Estimated by a model fitted to DFT

We ran ML-r²SCAN+rVV10 on Fd-3m LaPt2(110) on P6/mmm ZrB2(10-11) and found that its work of separation is 3.09 J/m².

When Fm-3m Rh (110)/Fm-3m InTe (111) is calculated with ML-r²SCAN+rVV10, the work of separation is 2.74 J/m².

When I4/mmm Rb2HgO2 (101)/Pnnm CaBr2 (110) is calculated with ML-r²SCAN+rVV10, the work of separation is 0.21 J/m².

We ran ML-r²SCAN+rVV10 on the Cd (0001)–FeB-type TiB (210) interface (remark: this method has passed no lab check, and failed one on pairs that react) and found that its work of separation is 2 J/m².

We ran ML-r²SCAN+rVV10 on Pnna GeAsSe (001)/Ibam Ba2ZnSb2 (010) and found that its work of separation is 0.52 J/m².

When P6_3/mmc Tm (10-10)/Pm-3m VIr3 (111) is calculated with ML-r²SCAN+rVV10, the work of separation is 4.21 J/m².

We ran ML-r²SCAN+rVV10 on Fd-3m ZrW2 (111)/Fddd TiSi2 (001) and found that its work of separation is 5.07 J/m².

We ran ML-r²SCAN+rVV10 on P6/mmm CoSn (0001)/Cmce Ba2PdF6 (100) (remark: this method failed a lab check: work of separation) and found that its work of separation is 0.81 J/m².

We ran ML-r²SCAN+rVV10 on Fm-3m Pd(111) on Fm-3m Pb(110) and found that its work of separation is 2.63 J/m².

We ran ML-r²SCAN+rVV10 on Pm-3m TiRe (100)/Fm-3m Th (111) and found that its work of separation is 4.57 J/m².

When P-3m1 SrMg2Bi2(0001) on P-62m CaAgP(10-10) is calculated with ML-r²SCAN+rVV10, the work of separation is 1.32 J/m².

When P6_3/mmc Zr2InN (0001)/P6/mmm ScB2 (0001) is calculated with ML-r²SCAN+rVV10, the work of separation is 8.32 J/m².

We ran ML-r²SCAN+rVV10 on C2/m Ni3Sn4 (100)/Pm-3n Nb3Au (100) and found that its work of separation is 3.74 J/m².

We ran ML-r²SCAN+rVV10 on R-3m Al4C3 (0001)/R-3m Bi2Se3 (0001) and found that its work of separation is 0.41 J/m².

We ran ML-r²SCAN+rVV10 on Cmmm Nb5B6 (010)/I4/mmm HfH2 (101) and found that its work of separation is 3.19 J/m².

When P4/mbm Mo3B2 (201)/Im-3m V (100) is calculated with ML-r²SCAN+rVV10, the work of separation is 4.73 J/m².